Estimated by a model fitted to DFT

{"compound": "β-Ga2O3", "space_group": "C2/m", "system": "Ca on Ga's site next to interstitial Fe", "method": "ML-DFT-HSE06", "remark": "shallow levels aren't counted", "ε(0/+) − E_v [eV]": 2.56}
{"compound": "wurtzite aluminum nitride", "space_group": "P6_3mc", "system": "strontium atom occupying an aluminum lattice site paired with interstitial sodium", "method": "ML-predicted DFT-HSE06", "remark": "shallow levels aren't counted", "ε(0/+) − E_v [eV]": 0.83}